Estimates, from a fitted model

For each compound: ML-estimated band-gap energy [electron volts]; ML-estimated Hill shear modulus [GPa]; ML-estimated elastic modulus [GPa]
Rb3Ta3(BiSe6)2, 1.07 12.2 31.1
RbBeAsSe3, 1.98 10.6 26.8
La2V2Te9N, 0.24 17.3 44.3
K2Zn2.4Cu0.6O4 [P2/c], 2.32 27.0 74
Tb<sub>4</sub>TiS<sub>4</sub>O<sub>4</sub>, 0.97 49.4 127
Y<sub>3</sub>Mg<sub>0.5</sub>Si<sub>0.9</sub>Ge<sub>0.1</sub>S<sub>7</sub>, 2.75 33.6 88
In<sub>0.09</sub>Ga<sub>0.9</sub>As<sub>0.1</sub>P<sub>0.91</sub>, 2.16 49.8 124
K6Cr3BiTe9, 0.62 11.9 30.4